Approximate values: calculated results with some random noise added.

Approximate r²SCAN with HSE06 band edges φ$_{Bp}$ for Ni2In3 on diamond(110) (remark: this method failed its lab check): about 1.54 eV.
Using approximate r²SCAN with HSE06 band edges, we find that the φ$_{Bp}$ for Rh2Si on InP(110) (remark: this method failed a lab check: a barrier's change between two contacts on one III–V crystal; this method failed a lab check: a barrier's change between two nitrides or other such compounds on Si or Ge) is about 1.59 eV.
In the approximate r²SCAN with hybrid band edges description of the amorphous La$_{0.7}$Ta$_{0.3}$O$_{1.8}$/4H-SiC insulator-semiconductor interface (remark: a learned potential made the glass), the valence band discontinuity (barrier for holes) is about 2.4 eV.
Using approximate r²SCAN with HSE06 band edges, we find that the φ$_{Bp}$ for Zr2Rh on Ge(111) (remark: this method failed its lab check) is about 0.22 eV.
We report the approximate r²SCAN with HSE06 band edges φ$_{Bp}$ for a Ni$_{3}$Sb/ZnTe(001) Schottky contact (remark: this method failed its lab check) as about 0.83 eV.
According to approximate r²SCAN+rVV10 with HSE06 band edges, the φ$_{Bp}$ for Pm-3n V3Sb(111) on P-3m1 La2O2S(0001) (remark: this method failed a lab check: a barrier's change between two metals on one substrate) equals 3.4 eV.
For reference, the approximate r²SCAN+rVV10 with HSE06 band edges φ$_{Bp}$ for ScSi(111) [Cmcm] on In$_{4}$Sn$_{3}$O$_{12}$(01$\bar{1}$) [P$\bar{1}$] (remark: this method failed a lab check: a barrier's change between two metals on one substrate) is about 3.45 eV.
As for a TiNi/c-BN(001) Schottky contact (remark: this method failed its lab check), the φ$_{Bp}$ with approximate r²SCAN with HSE06 band edges comes out at 2.11 eV.
Q: What is the approximate r²SCAN+rVV10 with HSE06 band edges φ$_{Bp}$ for YB$_{2}$(11$\bar{2}$0) [P6/mmm] on BiOF(001) [P4/nmm] (remark: this method failed a lab check: a barrier's change between two metals on one substrate)? A: 4.8 eV.
Here the φ$_{Bp}$ for a MoRh$_{3}$/SiGe(100) Schottky contact (remark: this method failed its lab check) is given by approximate r²SCAN with HSE06 band edges as 0.14 eV.
The approximate r²SCAN with HSE06 band edges result for the φ$_{Bp}$ of a Zr$_{2}$Si/F-terminated diamond(100) Schottky contact (remark: this method failed its lab check) is about 4.72 eV.
The approximate r²SCAN+rVV10 with HSE06 band edges number for the φ$_{Bp}$ of monolayer HfS2 on Co(10-10) (remark: this method failed a lab check: a barrier's change between two contacts, against spectra) is 1.4 eV.
Approximate r²SCAN with HSE06 band edges puts the φ$_{Bp}$ for the amorphous ZrO$_{2}$–largely disordered BePt interface (remark: a learned potential made the glass; doubtful) at about 3.39 eV.
Turning to P-6m2 MoP(10-10) on Fmmm Rb2P3(111) (remark: this method failed a lab check: a barrier's change between two metals on one substrate), the approximate r²SCAN+rVV10 with HSE06 band edges φ$_{Bp}$ amounts to 0.67 eV.
Modelling ErH2 on ZnO(0001) (remark: this method failed its lab check; 4f levels left out) with approximate r²SCAN with HSE06 band edges, one finds that the φ$_{Bp}$ is about 3.54 eV.
The approximate r²SCAN with HSE06 band edges data give the φ$_{Bp}$ for RuAl on Ge(110) (remark: this method failed its lab check) as 0.2 eV.
Estimated φ$_{Bp}$ for WP$_{2}$(021) [Cmc2$_{1}$] on Ge$_{2}$As$_{2}$Te$_{5}$(0001) [P$\bar{3}$m1] (remark: this method failed a lab check: a barrier's change between two metals on one substrate) (approximate r²SCAN+rVV10 with HSE06 band edges): 0.04 eV.
